Surrogate-model predictions

| Compound | Symmetry | Case | Method | Remark | Result |
|---|---|---|---|---|---|
| tungstenite (WS2) | P63/mmc | 1NN complex of Hf substituting for W with a single As atom replacing S | ML-HSE06 | - | binding energy (positive if they attract) (As_S(0) + Hf_W(0) → As_S–Hf_W(0)) 0.34 eV |
| α-quartz SiO2 | P3221 | complex of B replacing a Si atom and a P atom occupying an O site | estimated HSE06 | - | complex binding energy with E_F at mid-gap 1.76 eV |
| monoclinic HfO2 | - | Al in interstitial configuration in charge state -1 | surrogate r2SCAN | - | rate-limiting migration barrier 2.14 eV |
| wurtzite GaN | P63mc | complex of Ta on the Ga site and interstitial Ga | surrogate HSE06 | - | binding energy with pair and constituents neutral 1.55 eV |
| rutile SnO2 | - | 1NN complex of substitutional Mo on the Sn site with substitutional Al on the Sn site | estimated HSE06 | shallow levels aren't counted | transition level above valence band (+1/0) 2.5 eV |
| Si3N4 | P63/m | interstitial Lu diffusion, β-phase, charge +3 | estimated r2SCAN | - | migration barrier 0.56 eV |
| Hf0.5Zr0.5O2 in hafnia's polar orthorhombic form, with Hf and Zr in alternate (001) planes | - | Te-on-O substitution in the first coordination shell of Li at a site normally held by Zr | surrogate HSE06 | shallow levels aren't counted | (+1/-1) level measured from the valence band maximum 2.38 eV |
| anatase (TiO2) | - | nearest-neighbor pair of sodium at a titanium site and carbon at a titanium site | ML-predicted HSE06 | - | fixed-charge binding energy for C_Ti(0) + Na_Ti(-3) → C_Ti–Na_Ti(-3) 0.82 eV |
| 4H-SiC | P63mc | complex of an Al atom occupying a Si site and interstitial F | surrogate HSE06 | - | binding energy (positive if they attract) (between neutral defects) 2.75 eV |
| diamond-cubic Ge | Fd-3m | single Sb atom replacing Ge next to B substituting for Ge | ML-HSE06 | - | energy gain upon B_Ge(-1) + Sb_Ge(+1) → B_Ge–Sb_Ge(0) 0.34 eV |
| bixbyite In2O3 | - | S on O's site next to interstitial Cu | ML-HSE06 | shallow levels aren't counted | +3/+2 transition level relative to the CBM (downward) 1.64 eV |
| hexagonal La2O3 | - | nearest-neighbor pair of a beryllium atom at an interstitial site and an yttrium atom occupying a lanthanum site | surrogate HSE06 | shallow levels aren't counted | transition level above valence band (+2/0) 4.02 eV |